Q: What does ML-DFT-r2SCAN give for trigonal Sr7Y3Ga3O16 [P3]?
A: The average lattice thermal conductivity κ_L at 300 K without isotope scattering (Boltzmann transport equation, r2SCAN) is 1.53 W/m-K.

Task: estimate the ML-r2SCAN+rVV10 result for orthorhombic Ba2InSbS5 [Cmc2_1] (at 300 K).
Answer: isotope-pure lattice thermal conductivity (LTC) 1.25 W/m-K

Task: estimate the ML-DFT-r2SCAN result for trigonal HgGa2Si6Se2 [P-3m1].
Answer: average lattice thermal conductivity κ_L at 300 K without isotope scattering (Boltzmann transport equation, r2SCAN) 11.7 W/m-K

Task: estimate the ML-r2SCAN+rVV10 result for monoclinic Cs3K2GeP3 [P2_1/c] (temperature: 300).
Answer: average lattice thermal conductivity κ_L at 300 K without isotope scattering (Boltzmann transport equation, r2SCAN) 0.44 W/m-K

Q: What does ML-r2SCAN+rVV10 give for tetragonal Cs6Hg4As2AuI2Cl5 [I-42d]?
A: The average lattice thermal conductivity κ_L at 300 K without isotope scattering (Boltzmann transport equation, r2SCAN) is 0.275 W/m-K.

Task: estimate the ML-r2SCAN+rVV10 result for cubic Al6InGaP8 [P-43m].
Answer: average lattice thermal conductivity κ_L at 300 K without isotope scattering (Boltzmann transport equation, r2SCAN) 37 W/m-K

Task: estimate the ML-r2SCAN+rVV10 result for hexagonal Sr3AsP2 [P-62m] (at 300 K).
Answer: isotope-pure lattice thermal conductivity (LTC) 4.2 W/m-K

Q: What does ML-DFT-r2SCAN give for monoclinic K2Rb2PuThSn2Te8 [P2/m]?
A: The average lattice thermal conductivity κ_L at 300 K without isotope scattering (Boltzmann transport equation, r2SCAN) is 0.68 W/m-K.